Estimates for ideal, clean interfaces

Fm-3m Co2FeAl(111) on P21/m TaSe3(001) by ML-r²SCAN+rVV10 => ideal work of separation 2.38 J/m²
Pb (001) on top of TaC (110) by ML-r²SCAN+rVV10 (remark: this method has passed no lab check, and failed one on pairs that react) => ideal work of separation 2.09 J/m²
CuAl (001) [C2/m]/Rh2S3 (100) [Pbcn] interface by ML-r²SCAN+rVV10 (remark: this method failed a lab check: work of separation) => ideal work of separation 1.96 J/m²
LaPb3 (111) [Pm-3m]/Co (111) [Fm-3m] interface by ML-r²SCAN+rVV10 => ideal work of separation 2.51 J/m²
Pm-3m YPt3(111) on Pm-3m LaMg(111) by ML-r²SCAN+rVV10 => ideal work of separation 3.44 J/m²
PdGe (111) [Pnma]/ThNi2 (0001) [P6/mmm] interface by ML-r²SCAN+rVV10 => ideal work of separation 3.62 J/m²
MgCN2 (01-12) [R-3m]/La2O3 (0001) [P-3m1] interface by ML-r²SCAN+rVV10 => ideal work of separation 1.02 J/m²
P4/mmm TaRu(101) on Pbcn W2C(111) by ML-r²SCAN+rVV10 => ideal work of separation 4.55 J/m²
KH (100) [Fm-3m]/AlP (110) [F-43m] interface by ML-r²SCAN+rVV10 => ideal work of separation 0.53 J/m²
TaNi2 (110) [I4/mmm]/YCu5 (10-10) [P6/mmm] interface by ML-r²SCAN+rVV10 => ideal work of separation 3.42 J/m²
P63/mmc Ti3Al(0001) on Pnma TiB(101) by ML-r²SCAN+rVV10 => ideal work of separation 4.57 J/m²
Be (0001) on top of Si-terminated W5Si3 (110) by ML-r²SCAN+rVV10 (remark: this method has passed no lab check, and failed one on pairs that react) => ideal work of separation 2.23 J/m²
P-3m1 Sc2C(01-11) on P63mc Ru7B3(0001) by ML-r²SCAN+rVV10 => ideal work of separation 4.24 J/m²
K (110) on top of RuSi (110) by ML-r²SCAN+rVV10 (remark: this method has passed no lab check, and failed one on pairs that react) => ideal work of separation 1.14 J/m²
YPd3 (111) [Pm-3m]/CaPtF6 (01-12) [R-3] interface by ML-r²SCAN+rVV10 (remark: this method failed a lab check: work of separation) => ideal work of separation 1.31 J/m²
BiOBr (001) [P4/nmm]/RbLaS2 (10-14) [R-3m] interface by ML-r²SCAN+rVV10 => ideal work of separation 0.32 J/m²